Neither calculated nor measured, every value below is a machine-learned model's estimate of what the named method would find. Some random noise has been added.

The ML-predicted HSE06 interstitial-to-cluster binding energy for an extra Cu atom between lattice sites bound to the GaV cluster in Si (remark: all defects neutral) is about 3.6 eV.
Turning to a complex of the Ni-on-Si substitution and a substitutional S atom at nearest-neighbour separation in Si, the ML-predicted HSE06 neutral-pair binding energy amounts to 2.21 eV.
According to ML-predicted HSE06, the total neutral-cluster binding energy for the Sb2SeV complex in Ge (Fd-3m) equals 5.32 eV.
Turning to a pair of adjacent defects in silicon comprising Cu at an interstitial site and the N_i defect, the ML-predicted HSE06 pair binding energy (neutral charge states, negative if unbound) amounts to about 1.36 eV.
In the ML-predicted HSE06 description of one P atom in place of a host Ge atom paired with Ni occupying one Si site at nearest-neighbour distance in SiGe, ordered as zinc blende (the real alloy is random), the defect-pair binding energy (all species neutral, positive for attraction) is 2.0 eV.
Estimated capture energy (drop in energy on adding one neutral interstitial to the neutral cluster) for a complex of one vacancy and one In on adjoining lattice sites in Si (Fd-3m) with the Ta interstitial attached (ML-predicted HSE06): about 2.5 eV.
System: the 1NN complex of a substitutional Au atom with the Cu interstitial in silicon; functional: ML-predicted HSE06; pair binding energy (neutral charge states, negative if unbound): about 1.5 eV.
The ML-predicted HSE06 prediction for the pair binding energy (neutral charge states, negative if unbound) of the first-neighbour pair formed by substitutional Ba on the Si site and Y on a host lattice site in Si (Fd-3m) is 2.3 eV.
With the ML-predicted HSE06 functional, the complex binding energy (sum of the two neutral formation energies minus that of the neutral pair) for the nearest-neighbour configuration of S on the Ge sublattice and the S_Si substitutional defect in SiGe works out to 2.3 eV.
